Surrogate-model predictions

Fe3Si(111) [Fm-3m] on CdO(100) [Fm-3m] was studied in surrogate r2SCAN+rVV10 (remark: this method failed a lab check: work of separation), where its work of separation equals 2.6 J/m². Within surrogate r2SCAN+rVV10, Pm-3m TmTl(100) on F-43m GaSb(100) (remark: this method failed a lab check: work of separation) is found to have a work of separation of 2.3 J/m². Within surrogate r2SCAN+rVV10, Zr2InN(0001) [P63/mmc] on RbNdSe2(10-14) [R-3m] (remark: this method failed a lab check: work of separation) is found to have a work of separation of 1.4 J/m². Within surrogate r2SCAN+rVV10, HfIr3(111) [Pm-3m] on Tm2O2S(0001) [P-3m1] (remark: this method failed a lab check: work of separation) is found to have a work of separation of 2.1 J/m². Within surrogate r2SCAN+rVV10, Fd-3m LaNi2(100) on Pm-3n V3Sb(110) is found to have a work of separation of 3.9 J/m². Within surrogate r2SCAN+rVV10, TaS2(0001) [P63/mmc] on Ba3V2O8(0001) [R-3m] (remark: this method failed a lab check: work of separation) is found to have a work of separation of 0.4 J/m². Within surrogate r2SCAN+rVV10, MgAg(100) [Pm-3m] on TmIn3(100) [Pm-3m] is found to have a work of separation of 2.1 J/m². Within surrogate r2SCAN+rVV10, Ti(0001) [P63/mmc] on Sr2Ru3O10(100) [C2/m] is found to have a work of separation of 5.5 J/m².